compound	symmetry	case	theory	remark	transition level above valence band (+1/0) [eV]
K₂Rb₂LaGdY₂O₈	P2/m, monoclinic	oxygen monovacancy (V_O)	ML-HSE	further charges may be stable	4.10
Bi₄P₂O₁₁	I4/m, tetragonal	phosphorus monovacancy (V_P)	ML-HSE	further charges may be stable	1.10